Estimates for ideal, clean interfaces

ML-r2SCAN+rVV10 run on rhombohedral TlBiTe2(10-14) grown on α-CaF2(110) finished: work of separation = 0.3 J/m²
ML-r2SCAN+rVV10 run on cubic Fe(110) grown on hexagonal NiAs(10-11) finished: work of separation = 3.6 J/m²
ML-r2SCAN+rVV10 run on γ-Ni(110) grown on cubic CdTe(110) (remark: this method failed a lab check: work of separation) finished: work of separation = 1.7 J/m²
ML-r2SCAN+rVV10 run on cubic Ir(100) grown on monoclinic NbTe2(20-1) finished: work of separation = 2 J/m²
ML-r2SCAN+rVV10 run on tetragonal Ba2ZnN2(110) grown on orthorhombic Ba2ZnBi2(110) finished: work of separation = 0.6 J/m²
ML-r2SCAN+rVV10 run on orthorhombic Zr3AlN(021) grown on cubic LaPd3(110) finished: work of separation = 3.8 J/m²
ML-r2SCAN+rVV10 run on hexagonal ZrB2(0001) grown on cubic ZnSe(111)A (remark: this method failed a lab check: work of separation) finished: work of separation = 2.1 J/m²
ML-r2SCAN+rVV10 run on bct In(110) grown on hexagonal ZnO(10-10) (remark: this method failed a lab check: work of separation) finished: work of separation = 1.1 J/m²
ML-r2SCAN+rVV10 run on I41/amd Sn(100) on Pbam Ca2SnO4(111) (remark: this method failed a lab check: work of separation) finished: work of separation = 0.8 J/m²
ML-r2SCAN+rVV10 run on PdSi(111)–Tl(0001) interface (remark: this method has passed no lab check, and failed one on pairs that react) finished: work of separation = 1.4 J/m²
ML-r2SCAN+rVV10 run on fcc Cu(110) grown on orthorhombic Pt2Ge3(100) finished: work of separation = 2.9 J/m²
ML-r2SCAN+rVV10 run on orthorhombic Ba2ZnAs2(010) grown on monoclinic LuNbO4(110) finished: work of separation = 1.1 J/m²
ML-r2SCAN+rVV10 run on Sr(111) on SiO2(100) (rutile structure) (remark: this method failed a lab check: a work of adhesion's change between two substrates) finished: work of separation = 0.9 J/m²
ML-r2SCAN+rVV10 run on tetragonal Mo5Si3(100) grown on rhombohedral MgCN2(11-20) (remark: this method failed a lab check: work of separation) finished: work of separation = 0.9 J/m²
ML-r2SCAN+rVV10 run on Nb2C(0001)–Al3Sc(111) interface (remark: this method has passed no lab check, and failed one on pairs that react) finished: work of separation = 3.9 J/m²
ML-r2SCAN+rVV10 run on AlB2-type ThNi2(0001) grown on CaFe2O4-type SrY2O4(001) (remark: this method failed a lab check: work of separation) finished: work of separation = 1.4 J/m²
ML-r2SCAN+rVV10 run on rutile-type SiO2(110)–Y(0001) interface (remark: this method failed a lab check: a work of adhesion's change between two substrates) finished: work of separation = 2.1 J/m²
ML-r2SCAN+rVV10 run on Pm-3m ScAl3(100) on Pa-3 PdAs2(110) finished: work of separation = 2.4 J/m²
ML-r2SCAN+rVV10 run on Cmcm YGe3(010) on Pm-3m CsPbCl3(100) (remark: this method failed a lab check: work of separation) finished: work of separation = 1.2 J/m²
ML-r2SCAN+rVV10 run on Pt3Sn(111) on PtSi(210) (MnP structure) (remark: this method has passed no lab check, and failed one on pairs that react) finished: work of separation = 2.9 J/m²
ML-r2SCAN+rVV10 run on tetragonal Nb5Te4(110) grown on tetragonal FePd(001) finished: work of separation = 2.2 J/m²
ML-r2SCAN+rVV10 run on monoclinic Ga2Se3(010) grown on tetragonal Cu2ZnGeS4(110) finished: work of separation = 0.9 J/m²
ML-r2SCAN+rVV10 run on A15 W(100) grown on rhombohedral BaTiF6(10-10) (remark: this method failed a lab check: work of separation) finished: work of separation = 0.8 J/m²
ML-r2SCAN+rVV10 run on trigonal SrZn2As2(0001) grown on orthorhombic Rb2S3(100) finished: work of separation = 0.5 J/m²
ML-r2SCAN+rVV10 run on Mo-terminated SrMoO3(001)–Mg(0001) interface (remark: this method has passed no lab check, and failed one on pairs that react) finished: work of separation = 1.5 J/m²
ML-r2SCAN+rVV10 run on hexagonal C(0001) grown on orthorhombic LaBO3(100) (remark: this method failed a lab check: work of separation) finished: work of separation = 0.3 J/m²
ML-r2SCAN+rVV10 run on monoclinic ScNbO4(010) grown on orthorhombic CaH2(100) finished: work of separation = 1.3 J/m²
ML-r2SCAN+rVV10 run on orthorhombic Ir2Si(001) grown on cubic LaZn(100) finished: work of separation = 3.5 J/m²
ML-r2SCAN+rVV10 run on Cmcm TiSi2(001) on I41/a SrAu2O4(112) (remark: this method failed a lab check: work of separation) finished: work of separation = 3.4 J/m²
ML-r2SCAN+rVV10 run on tetragonal AlInAs2(100) [zincblende (110)] grown on tetragonal LaCuOSe(102) finished: work of separation = 1 J/m²
ML-r2SCAN+rVV10 run on cubic RuAl(110) grown on orthorhombic CaTi2O4(021) finished: work of separation = 3.4 J/m²
ML-r2SCAN+rVV10 run on Hf(0001) on Ga-ended Ti2GaC(0001) (211 MAX structure) (remark: this method has passed no lab check, and failed one on pairs that react) finished: work of separation = 3.9 J/m²